Surrogate-model predictions for known or invented materials (not calculations).

Calculations on α-GaGeTe(0001) covered by tetragonal TiH₂(101) with ML-r2SCAN+rVV10 with HSE06 band edges (remark: this method failed a lab check) yield a φ_Bn of 0.14 eV.

With ML-r2SCAN+rVV10 with HSE06 band edges, we obtain for CdSiN₂(010) (Pna2₁) covered by rhombohedral Ti₅Al₂C₃(0001) (remark: this method failed a lab check) a φ_Bn of 0.62 eV.

Calculations on SiO₂(001) (I4̄2d) covered by tetragonal Ta₂B(101) with ML-r2SCAN+rVV10 with HSE06 band edges (remark: this method failed a lab check) yield a φ_Bn of 2.90 eV.

Calculations on pyrochlore La₂Sn₂O₇(100) covered by hexagonal Hf(101̄0) with ML-r2SCAN+rVV10 with HSE06 band edges (remark: this method failed a lab check) yield a φ_Bn of 0.09 eV.

With ML-r2SCAN+rVV10 with HSE06 band edges, we obtain for scheelite-type SrZnF₄(001) covered by rutile RuO₂(100) (remark: this method failed a lab check) a φ_Bn of 3.06 eV.

Calculations on R3m NiS(10-11) on F-43m GaN(110), fit 2 with ML-r2SCAN+rVV10 with HSE06 band edges (remark: this method failed a lab check) yield a φ_Bn of 1.20 eV.

Calculations on tetragonal Cu₂HgSiTe₄(103) covered by tetragonal NbAs(001) with ML-r2SCAN+rVV10 with HSE06 band edges (remark: this method failed a lab check) yield a φ_Bn of 0.40 eV.

With ML-r2SCAN+rVV10 with HSE06 band edges, we obtain for hexagonal CdS(101̄0) covered by tetragonal MnIr(112) (remark: this method failed a lab check) a φ_Bn of 0.35 eV.

With ML-r2SCAN+rVV10 with HSE06 band edges, we obtain for orthorhombic LaYO₃(001) covered by antiperovskite Ti₃InN(110), coincidence cell 3 (remark: this method failed a lab check) a φ_Bn of 2.12 eV.

With ML-r2SCAN+rVV10 with HSE06 band edges, we obtain for monoclinic Cu₂GeSe₃(010) covered by hexagonal NbB₂(101̄1) (remark: this method failed a lab check) a φ_Bn of -0.09 eV.

With ML-r2SCAN+rVV10 with HSE06 band edges, we obtain for I4/mmm NbGa3(001) on Ia-3 Dy2O3(110) (remark: this method failed a lab check; 4f levels left out) a φ_Bn of 1.73 eV.

Calculations on tetragonal InGaSb₂(100) [zincblende (110)] covered by α-Al(111) with ML-r2SCAN+rVV10 with HSE06 band edges (remark: this method failed a lab check) yield a φ_Bn of -0.03 eV.

Calculations on Pnma Cr3C(010) on P21/c ZrO2(110) with ML-r2SCAN+rVV10 with HSE06 band edges (remark: this method failed a lab check) yield a φ_Bn of 1.07 eV.

Calculations on cubic GaAs(111)B covered by tetragonal MnIr(110) with ML-r2SCAN+rVV10 with HSE06 band edges (remark: this method failed a lab check) yield a φ_Bn of 0.90 eV.

With ML-r2SCAN+rVV10 with HSE06 band edges, we obtain for hexagonal AlN(101̄0) covered by MAX-phase Ti₂GaN(0001) (remark: this method failed a lab check) a φ_Bn of 2.40 eV.

With ML-r2SCAN+rVV10 with HSE06 band edges, we obtain for orthorhombic Ag₂SO₄(001) covered by hexagonal YCu₅(101̄0) (remark: this method failed a lab check) a φ_Bn of 0.72 eV.